Output of a DFT surrogate for real and hypothetical materials (not calculations):

Calculations on cubic BeCr4PtS8 [F-43m] with ML-HSE06 hybrid DFT yield an estimated energy gap of 0.7 eV. Calculations on a-Ge9As4P9Se78 with ML-r²SCAN+rVV10 (remark: a learned potential made the glass) yield a modulus of elasticity in tension of 13 GPa. With ML-r²SCAN with HSE06 band edges, we obtain for a LaIr2/Ge (001) Schottky junction (remark: this method failed a lab check) a Schottky barrier Φn of 0.4 eV. With ML-r2SCAN meta-GGA, we obtain for hexagonal Be3Nb2Pd [P6_3/mmc] a shear modulus μ of 91 GPa. Calculations on an Al interstitial defect in orthorhombic PZO [Pbam] with an ML model of the study of a defect (r²SCAN, against HSE06's band edges) (remark: further charges may be stable) yield a mid-gap defect formation energy in the most favourable chemical-potential limit of 2.2 eV. Calculations on the (010) surface plane of orthorhombic LaLuO6Sc2 [Pmc2_1] (from the bulk band edges) with ML-HSE06 hybrid DFT yield a VBM depth below vacuum of 6.2 eV. With ML-r2SCAN meta-GGA, we obtain for the (010) surface plane of orthorhombic O8Sn3Zr [Cmmm] a VBM depth below vacuum of 7.7 eV. With ML-r²SCAN+rVV10, we obtain for orthorhombic C10F10N4O2 [P2_12_12] a mh* of 11 mₑ. Calculations on monoclinic Ca5PbS6 [C2/m] with ML-r²SCANh yield a high-frequency relative permittivity of 5.1. Calculations on Nd3LuNb4O16 [Pm] (at 300 K) with ML-r2SCAN meta-GGA yield an isotope-pure lattice thermal conductivity (LTC) of 2.6 W/(m·K). With ML-r²SCAN+U, we obtain for KCeCoF6 [R-3m] an electron effective mass of 30 mₑ. With ML-RPBE, we obtain for the (011) surface plane of orthorhombic B6Cr3Ni [Amm2] an adsorption energy of atomic hydrogen at the GGA-RPBE level of -0.4 eV. Calculations on C16H18NPS2 [P-1] with ML-r²SCAN+rVV10 (remark: without LO-TO splitting) yield a maximum zone-center phonon frequency (no LO-TO splitting) of 3183 1/cm. Calculations on tetragonal C6F20O9SSr2 [P4_3] with ML-r²SCAN and r²SCAN+rVV10 yield a high-frequency relative permittivity of 2.0. Calculations on R-3m RbYS2(0001) on Fm-3m Li2O(111) with ML-r²SCAN+rVV10 with HSE06 band edges yield a valence band offset Ev(film) − Ev(substrate) of 2.4 eV. With ML-r2SCAN meta-GGA, we obtain for tetragonal MnNi4YZn2 [P4/mmm] a bulk modulus of 130 GPa.